None of the values below was calculated or measured; each is a machine-learned estimate of what the named method would yield. Some random noise has been added.

Applied to Au(001) on IrO2(101) (rutile structure) with 7.1 atoms of O per square nanometre trapped beneath the film (remark: this method has passed no lab check, and failed one on pairs that react), ML-predicted r2SCAN+rVV10 gives the film-substrate work of separation (including relaxation, with the impurity remaining on the surface where it is more stable) as 1.6 J/m2.
Going by ML-predicted HSE06, the defect-pair binding energy (all species neutral, positive for attraction) for a pair of adjacent defects in BAs (F-43m) comprising one N atom in an interstitial position and the Bi_B substitutional defect should be 1.6 eV.
Here the pairing energy (isolated neutral defects minus neutral pair, positive if bound) for an extra Cl atom between lattice sites in the first coordination shell of the Mo-on-Zn substitution in ZnTe (F-43m) is given by ML-predicted HSE06 as 3.0 eV.
The ML-predicted HSE06 prediction for the defect-defect binding energy of the B_i defect next to Zn occupying one Ge site in SiGe, ordered as zinc blende (the real alloy is random) (remark: all defects neutral) is 2.1 eV.
The ML-predicted HSE06 data give the neutral-state binding energy for the Mo interstitial and an empty O lattice site side by side in LaAlO3 as 2.8 eV.
Estimated interstitial-to-cluster binding energy for Pt at an interstitial site held at a complex of one vacancy and two Te on adjoining lattice sites in germanium (remark: all defects neutral) (ML-predicted HSE06): about 2.3 eV.
When one H atom in an interstitial position paired with one Co atom in an interstitial position at nearest-neighbour distance in MoS2 (P63/mmc) is treated with ML-predicted HSE06, the pair dissociation energy (energy needed to split the neutral pair into isolated neutral defects) is 1.8 eV.
Entry for rock salt-type TaN(001) covered first with B at an areal density of 9.4 nm^-2 and then with Mo(110) (remark: not checked against measurements): ML-predicted r2SCAN relaxed work of adhesion = 3.56 J/m2.
The segregation energy per dopant atom that ML-predicted r2SCAN assigns to Fe at an interstitial site at the junction of MoSi2 and Ge(001) (remark: an idealized interface) is -2.90 eV.
If you need the defect binding energy (pair and separate parts all uncharged, positive means bound) for the C adatom and an adsorbed C atom on neighbouring sites in monolayer WS2, ML-predicted HSE06 gives about 0.72 eV.
For the Au(111)/ZrO2(001) (baddeleyite structure) boundary decorated with 5.6e14 atoms/cm² of Cl (remark: this method failed a lab check: a work of adhesion's change between two substrates), the interfacial work of separation at the ML-predicted r2SCAN+rVV10 level of theory is 0.4 J/m2.
